Estimates for ideal, clean interfaces

lithium(110)–N-terminated tungsten carbide-structured tantalum nitride (0001) interface; ML-r2SCAN+rVV10 (remark: this method has passed no lab check, and failed one on pairs that react); W_sep 4.11 J/m^2
niobium diboride (10-11)/ruthenium(10-11) junction; ML-r2SCAN+rVV10; W_sep 4.56 J/m^2
tellurium(10-10)/potassium hydride (100) junction; ML-r2SCAN+rVV10; W_sep 0.34 J/m^2
platinum(111)/zirconium diboride (11-20) junction; ML-r2SCAN+rVV10; W_sep 5.25 J/m^2
P63/mmc Be(0001) on Pa-3 SrN2O6(110); ML-r2SCAN+rVV10 (remark: this method failed a lab check: work of separation); W_sep 1.29 J/m^2
titanium(0001)/rhodium silicide (100) junction; ML-r2SCAN+rVV10; W_sep 4.34 J/m^2
PtSb(10-10)/ScAl3N4(010) [wurtzite (11-20)] junction; ML-r2SCAN+rVV10 (remark: this method failed a lab check: work of separation); W_sep 1.07 J/m^2
Fm-3m ScAs(100) on Im-3m Na(110); ML-r2SCAN+rVV10; W_sep 0.76 J/m^2
chromium nitride (100)/rhombohedral germanium telluride (11-20) junction; ML-r2SCAN+rVV10; W_sep 0.87 J/m^2
BaMoO3(100)/PdGa(100) junction; ML-r2SCAN+rVV10; W_sep 1.43 J/m^2
TiGa3(101)/NaInSe2(11-20) junction; ML-r2SCAN+rVV10 (remark: this method failed a lab check: work of separation); W_sep 1.42 J/m^2
platinum(001)–sodium chloride (110) interface; ML-r2SCAN+rVV10 (remark: this method failed a lab check: a work of adhesion's change between two substrates); W_sep 0.73 J/m^2